Properties predicted by machine learning for known or invented materials (not first-principles results):

[ML-r2SCAN+rVV10] antimony [No. 64], dilute B substitutional (B_Sb): solution energy relative to the elemental solute = 2.00 eV
[ML-HSE06 hybrid DFT] potassium orthogermanate [No. 63], Ge on the K site (Ge_K) (remark: further charges may be stable): transition level ε(0/-1) measured from the VBM = 3.93 eV
[ML-r2SCAN meta-GGA] VNi5Al2 [I4/mmm]: plasma frequency = 2.89 eV
[ML-HSE06 hybrid DFT] yttrium(III) borohydride [No. 226]: estimated energy gap = 5.88 eV